Q: What does ML-r2SCAN+rVV10 give for BiRb2S3Tl in Pnma?
A: The E_form is -0.9 eV/atom.

Q: What does ML-r2SCAN+rVV10 with HSE06 band edges give for Cl_Se in ordered GeTe0.5Se0.5 in Pm (growth conditions giving the lowest defect formation energy) (remark: further charges may be stable)?
A: The formation energy ΔE_f with the Fermi level at the center of the bandgap is 1.0 eV.

Task: estimate the ML-DFT (r2SCAN) result for MoO8RbVZn2 in C2/c.
Answer: r2SCAN high-frequency relative permittivity 3.1

Task: estimate the ML-PBEsol+U result for CrO6TaTi in P42nm (remark: without LO-TO splitting).
Answer: ω_max(Γ) 833 cm⁻¹

Q: What does ML-r2SCAN+rVV10 give for SiO2-GeO2-CaO glass (28 mol% GeO2 and 12 mol% CaO, balance SiO2) (remark: a learned potential made the glass)?
A: The tensile modulus is 61 GPa.

Q: What does an ML model of the study of a defect (r2SCAN, against HSE06's band edges) give for Al_C in C13H22O in P-1 (remark: further charges may be stable)?
A: The ΔH_f of the defect at E_F = E_VBM + E_g/2 in its most favorable growth limit is 4.5 eV.

Task: estimate the ML-r2SCAN+rVV10 result for As3NSc8Se3 in Pbcm.
Answer: free-carrier plasma frequency 2.2 eV

Q: What does ML-DFT (r2SCAN) give for La2Zr3Ni2 in C2/m?
A: The shear modulus is 26 GPa.

Task: estimate the ML-hybrid DFT (HSE06) result for C16H30N4O2S2 in P-1.
Answer: estimated bandgap 4.6 eV

Q: What does ML-DFT (r2SCAN) give for crystalline Co3Al on an a-ZrO2 substrate (remark: a learned potential made the glass)?
A: The ideal work of separation with unrelaxed surfaces is 2.0 J/m2.

Q: What does ML-DFT (r2SCAN) give for glassy Zr83Ta12Fe5 (remark: a learned potential made the glass; the modulus is about 15% above a fully relaxed glass's)?
A: The tensile modulus is 66 GPa.

Task: estimate the ML-DFT (r2SCAN) result for the (130) surface of HoSbAu in Cmcm.
Answer: E_vac − E_F 4.1 eV

Q: What does ML-DFT-PBEsol give for Ti2Os3Ge in Cmmm?
A: The compression modulus is 273 GPa.

Task: estimate the ML-DFT (r2SCAN) result for Ag3LaP2S8 in C2/c.
Answer: estimated bandgap 2.4 eV

Q: What does ML-r2SCAN with HSE06's shift give for amorphous Si53Ni36Zn11 oxynitride with 46% N (remark: a learned potential made the glass; this method failed a lab check)?
A: The estimated E_g (Tauc) is 3.7 eV.

Q: What does ML-r2SCAN with HSE06 band edges give for Pt5Ga3 on ZnSe(001) (remark: this method failed a lab check)?
A: The Schottky barrier Φ_n is 1.1 eV.

Q: What does ML-r2SCAN+rVV10 give for a (210)-oriented FeS6Sc2Ta surface in F-43m?
A: The specific surface energy is 0.7 J/m2.

Task: estimate the ML-HSE06+SOC result for the junction between Zn0.3125Mg0.6875S0.875Se0.125 and Zn0.1875Mg0.8125S0.5625Se0.4375, coherently strained to (001)-oriented Zn0.3125Mg0.6875Se (remark: this method failed a lab check).
Answer: valence band offset (Zn0.3125Mg0.6875S0.875Se0.125 relative to Zn0.1875Mg0.8125S0.5625Se0.4375) 0.0 eV

Q: What does ML-DFT (r2SCAN) give for Al3Rh on an a-ZrO2 substrate (remark: a learned potential made the glass; this method failed a lab check)?
A: The effective workfunction Φ_eff is 3.6 eV.

Q: What does ML-r2SCAN+rVV10 give for Ta(110) on ZnF2(110) (rutile structure) (remark: this method failed a lab check)?
A: The W_sep is 1.4 J/m2.

Task: estimate the ML-DFT (r2SCAN) result for AgLaOSe in P4/nmm.
Answer: high-frequency dielectric constant ε_∞ 6.7

Task: estimate the ML-r2SCAN+rVV10 result for C4F14N8O6V in C2.
Answer: m_h* 28 m_0

Q: What does ML-DFT (r2SCAN) give for a (100)-oriented RhTiZn surface in P4/nmm?
A: The E_vac − E_F is 3.9 eV.

Q: What does ML-hybrid DFT (HSE06) give for Ga0.81Al0.19O1.17N0.22 glass (remark: a learned potential made the glass)?
A: The estimated bandgap energy with band tails included is 3.6 eV.